compound & space group & case & theory & lattice thermal conductivity at a grain size of 100 nm [W/mK] \\
\hline
Mg2SiGeN4 & P63mc & calculated at 300 K & ML-r2SCAN & 24 \\
Al4Ga8Hg3As12S3 & Pccn & at 300 K & ML-r2SCAN & 1.9 \\
Rb3Nb2Br9 & P4332 & at 300 K & ML-r²SCAN+rVV10 & 0.33 \\
GaSc15O24 & C2 & calculated at 300 K & ML-r2SCAN & 6 \\
NaSr3TaO6 & R-3c & at 300 K & ML-r2SCAN & 2.9 \\
FeHAuO3 & Pmmn & calculated at 300 K & ML-r²SCAN+U & 5 \\
Ac2O3 & P-3m1 & at 300 K & ML-r2SCAN & 3.1 \\
Y2Te3 & C2/c & calculated at 300 K & ML-r²SCAN+rVV10 & 1.8 \\